Estimates, from a fitted model

For each compound: ML-estimated polycrystalline bulk modulus [GPa]; ML-estimated thermal conductivity λ [W/(m K)]; ML-estimated volume per atom [Å³]; ML-estimated enthalpy of formation from the elements [eV/atom]
Rh3Mn, 215 47.8 13.72 -0.20
Mg3H4Zn2CN2O14, 51 1.51 10.15 -1.55
Co2.01SiO4.43F1.89H0.11, 81 4.17 11.08 -2.12
HoP12Ru4, 181 6.5 15.11 -0.67
Ag4Ru3F16, 39.1 1.24 14.18 -1.69
NH4P4S6Br (#191), 13.5 1.89 18.92 -0.24
PdAg3Cs2I9, 10.6 0.278 39.4 -0.68
K2Ti2O5, 69 2.75 15.18 -2.91
Hf2Ce2Si2O11, 143 3.23 12.99 -3.66
MnBaH9, 27.2 2.24 9.97 -0.18
Cu0.95Ni0.05MnSb (#216), 63 3.43 18.79 -0.13
AgAsF6, 19.4 1.07 14.02 -2.02
IrGaO3, 249 12.6 10.15 -1.44
TiBrI, 18.2 2.00 29.0 -1.16
PbCr2S4 (#62), 71 1.42 19.11 -0.80
InFeCrCo, 146 5.1 13.68 0.07
Zr2Dy2O7, 169 1.94 13.15 -3.83
Ga5Sc2Te2, 59 17.4 21.5 -0.69
Mn2.43Fe0.47Ca0.06Se0.06Al1.98Si3O12, 176 4.18 9.88 -2.91
HfC0.6525O0.2175, 244 28.2 12.69 -1.57
GaS4Te2, 23.6 1.27 26.0 -0.31
Cr2GeO8, 34.6 4.71 13.74 -1.59
Sn13Pd4Na3, 62 16.2 23.4 -0.39
MnCoRuIr, 223 35.4 13.11 -0.11